Rough figures, taken from calculations and perturbed at random.

Checked the approximate DFT-r2SCAN partition energy (inside Si0.5Ge0.5 less inside Ge) for interstitial Na at the Si0.5Ge0.5/Ge(001) interface (1.55×10¹⁴ per cm²) (remark: the alloy is an ordered stand-in) and got about -0.07 eV.
Question: For a defect pair of an O vacancy and an O vacancy (V_O–V_O) in hexagonal La2O3 (P-3m1), what is the binding energy (positive if they attract) (between neutral defects) in approximate DFT-HSE06? Answer: about -0.45 eV.
Q: What is the approximate DFT-HSE06 binding energy (positive if they attract) (between neutral defects) for C on N's site next to a vacancy of N in Si2N2O (Cmc21) (remark: C_N–v_N(0) can rearrange into a lower defect; C_N–v_N can rearrange into a lower defect; v_N(0) can rearrange into a lower defect; v_N can rearrange into a lower defect)? A: 1.60 eV.
The entry for C hopping between interstitial positions in β-Ga2O3 (q=+4) records the approximate DFT-r2SCAN upper bound on the migration barrier (within the (0 0 1) plane) as about 1.67 eV.
For a defect pair of a C dopant on an O site and a Ga dopant on a Hf site (C_O–Ga_Hf) in ordered Hf0.5Zr0.5O2 (Pc, an ordered alloy), approximate DFT-r2SCAN gives the lowest energy found relative to the nearest pair (charge -3, 4.48 Å apart) as about 0.41 eV.
Approximate dielectric-dependent hybrid+SOC puts the hole barrier from the first layer into the second for the junction between KTaO3 and LaAl0.25Sc0.75O3 grown on KTaO3(001) at about -0.09 eV.
The approximate DFT-HSE06 number for the segregation energy (from the interior of Ge) of S in place of Ge or Si at the interface of Ge on Si(001) (1.69×10¹⁴ per cm²) is about -0.01 eV.
[approximate DFT-HSE06] The binding energy (positive if they attract) (between neutral defects) for interstitial H next to interstitial H in diamond cubic Si (Fd-3m) is 2.43 eV.
When K hopping between interstitial positions in wurtzite AlN (q=+1) (remark: r2SCAN's barrier changed by +0.34 eV from the smaller supercell to the larger, so it may not be converged in the cell's size) is treated with approximate DFT-r2SCAN, the migration barrier (within the (0 0 1) plane) is 0.6 eV.
